Estimated by a model fitted to DFT

{"compound": "Nb (100) (Im-3m)/CuAlS2 (110) (I-42d)", "method": "ML-r2SCAN+rVV10", "remark": "this method failed a lab check: work of separation", "work of separation [J/m²]": 2.51}
{"compound": "Sr2Nb5O9 (001) (P4/mmm)/Sr2NI (0001) (R-3m)", "method": "ML-r2SCAN+rVV10", "remark": "this method failed a lab check: work of separation", "work of separation [J/m²]": 0.52}
{"compound": "ZrB2 (10-11) (P6/mmm)/VN (100) (Fm-3m)", "method": "ML-r2SCAN+rVV10", "work of separation [J/m²]": 2.72}
{"compound": "P63/mmc NiAs(10-10) on F-43m ZnSe(110)", "method": "ML-r2SCAN+rVV10", "remark": "this method failed a lab check: work of separation", "work of separation [J/m²]": 0.39}
{"compound": "RuB2 (110) (Pmmn)/CuScO2 (11-22) (P6_3/mmc)", "method": "ML-r2SCAN+rVV10", "remark": "this method failed a lab check: work of separation", "work of separation [J/m²]": 2.34}
{"compound": "R-3m PtTe(0001) on R-3m PdCoO2(01-12)", "method": "ML-r2SCAN+rVV10", "work of separation [J/m²]": 0.83}
{"compound": "Ni3Se2 (10-11) (R32)/HfRu (110) (Pm-3m)", "method": "ML-r2SCAN+rVV10", "work of separation [J/m²]": 2.61}
{"compound": "Zr3AlN (010) (Cmcm)/Ti2InN (10-10) (P6_3/mmc)", "method": "ML-r2SCAN+rVV10", "work of separation [J/m²]": 2.06}